Approximate values from a learned model (not calculations):

With ML-r2SCAN+U, we obtain for NiNa<sub>6</sub>F<sub>8</sub> (Fm-3m) a bulk modulus B of 51.1 GPa. Calculations on Al<sub>2</sub>SrO<sub>4</sub> (P2<sub>1</sub>/m) with ML-r2SCAN+rVV10 yield a total (electronic + ionic) dielectric constant of 9.8. With ML-r2SCAN meta-GGA, we obtain for Cu<sub>3</sub>Te<sub>4</sub>Rh<sub>6</sub>Se<sub>8</sub> (P6/mmm) a free-carrier plasma frequency of 1.75 eV. With ML-r2SCANh, we obtain for WSnS<sub>4</sub> (Ama2) (remark: without LO-TO splitting) a highest optical phonon frequency at Γ of 441 cm-1. Calculations on PtIrTi<sub>6</sub> (Pm-3) with ML-r2SCAN meta-GGA yield a ρ(300 K) of 74 μΩ cm. Calculations on Rh<sub>6</sub>Ge<sub>5</sub>Bi (P2<sub>1</sub>/m) with ML-r2SCAN meta-GGA yield a shear modulus of 65 GPa. Calculations on BiPb<sub>3</sub>Rh (C2/m) with ML-r2SCAN+rVV10 yield a shear modulus of 13.7 GPa. Calculations on amorphous La89Cu11 oxide with ML-r2SCAN meta-GGA (remark: a learned potential made the glass) yield a low-frequency dielectric constant of 26.0.